Machine-learning estimates, not calculations

## Cc Cu2SiS3(010) on R-3m Bi2GeTe4(0001)
surrogate r²SCAN+rVV10 results
work of separation W_sep: 0.3 J/m^2